Within ML-r2SCAN+SOC, Sr$_2$Pt$_3$O$_8$ (P$\bar{4}$3m) is found to have a spin splitting of the conduction band of 0 meV.
Within ML-hybrid DFT (HSE06), CsPaSeS$_2$ (P4/mmm) is found to have an estimated band gap including spin-orbit coupling of 1.6 eV.
SeOClF (Pca21) was studied in ML-DFT (r2SCAN), where its total magnetic moment per atom equals 0.00 μB/atom.
Li2BeSiS4 (I-4) was studied in ML-DFT (r2SCAN), where its estimated smallest direct gap equals 3.7 eV.
Rb$_2$RhI$_2$Cl$_4$ (I4/mmm) was studied in ML-r2SCAN+rVV10, where its ρ equals 4.1 g/cc.
MoNi$_{13}$Zn$_2$ (I4/mmm) was studied in ML-DFT (r2SCAN), where its R at λ = 650 nm equals 70 %.
Within ML-r2SCAN shifted to the HSE06 gap, SiB$_2$S$_3$ (Im$\bar{3}$) is found to have a long-wavelength refractive index of 2.3.
Within ML-DFT (r2SCAN), CsK$_7$Cd$_4$Cl$_{16}$ (Pbam) is found to have a Young's modulus E of 28 GPa.